At the ML-r2SCAN+U shifted to the HSE06 gap level, AlF6Na3 (P2_1/c) shows a predicted excess of the optical onset over the energy gap of 0.290 eV.
At the ML-r2SCAN shifted to the HSE06 gap level, Li2NpO6Sc (R3) shows a predicted excess of the optical onset over the energy gap of 0.129 eV.
At the ML-r2SCAN+rVV10 shifted to the HSE06 gap level, Mn2Ni9O20PdZn7 (Pm) shows a predicted excess of the optical onset over the energy gap of 0.306 eV.
At the ML-r2SCAN shifted to the HSE06 gap level, Mo16O87SeV16 (Cm) shows a predicted excess of the optical onset over the energy gap of 0.197 eV.
At the ML-r2SCAN+rVV10 shifted to the HSE06 gap level, Cl6K2RbY (R3) shows a predicted excess of the optical onset over the energy gap of 0.028 eV.
According to ML-r2SCAN+U shifted to the HSE06 gap, Mg6OF11 (P1) has a predicted excess of the optical onset over the energy gap of 0.977 eV.
According to ML-r2SCAN shifted to the HSE06 gap with spin–orbit coupling, HLaS2 (Pnma) has a predicted excess of the optical onset over the energy gap of 0.268 eV.
At the ML-r2SCAN shifted to the HSE06 gap with spin–orbit coupling level, CdCl2O2Pb2 (C2/m) shows a predicted excess of the optical onset over the energy gap of 0.246 eV.
According to ML-r2SCAN+rVV10 shifted to the HSE06 gap, NaNpRb2Se4 (P1) has a predicted excess of the optical onset over the energy gap of 0.086 eV.
At the ML-r2SCAN+U shifted to the HSE06 gap level, Mn2NiRhO6 (P21/c) shows a predicted excess of the optical onset over the energy gap of 0.091 eV.
At the ML-r2SCAN+rVV10 shifted to the HSE06 gap level, At2Sr2Te (P-3m1) shows a predicted excess of the optical onset over the energy gap of 0.412 eV.
At the ML-r2SCAN+U+rVV10 shifted to the HSE06 gap level, TlCo2Cl6 (C2) shows a predicted excess of the optical onset over the energy gap of 0.053 eV.
According to ML-r2SCAN+rVV10 shifted to the HSE06 gap, AgMn2GaS4 (I-42m) has a predicted excess of the optical onset over the energy gap of 0.132 eV.
According to ML-r2SCAN shifted to the HSE06 gap, KN2O6Rb (Immm) has a predicted excess of the optical onset over the energy gap of 0.836 eV.
At the ML-r2SCAN shifted to the HSE06 gap level, Ag4N2O2Se (Pna2_1) shows a predicted excess of the optical onset over the energy gap of 0.506 eV.
At the ML-r2SCAN shifted to the HSE06 gap level, CuKSSe2Ti (P2_1/m) shows a predicted excess of the optical onset over the energy gap of 0.153 eV.